# A fitted model's guesses for real and hypothetical materials

C15H11IrO3S (space group P-1) | ML-r2SCAN+rVV10 | hole density-of-states effective mass 9.2 mₑ
ScMgAu<sub>4</sub>Zn<sub>2</sub> (space group R-3m, #166) | ML-r²SCAN | L* value 84.4
V<sub>2</sub>Cr<sub>5</sub>Ni<sub>7</sub>O<sub>20</sub> (space group P6<sub>3</sub>/mmc, #194) | ML-r2SCAN+U+rVV10 | spontaneous magnetization 0.014 T
ZrSi<sub>2</sub>(021) deposited on CoSi(100) | ML-r2SCAN+rVV10 | shortest interatomic distance across the interface 2.15 angstrom
CrPdAu<sub>2</sub> (space group P4/mmm, #123) | ML-r²SCAN | Poisson's ratio 0.368
V<sub>12</sub>CrCo<sub>3</sub> (space group Pmmm, #47) | ML-r²SCAN | magnetic transition temperature (MFA) 130 K
Sc<sub>6</sub>MoPd (space group I4/mmm, #139) | ML-r²SCAN | energy of cohesion 4.41 eV/atom
P-4m2 InGaSb2(001) [zincblende (100)] on P-3m1 CaZn2P2(0001) | ML-r2SCAN+rVV10 | shortest interatomic distance across the interface 2.56 angstrom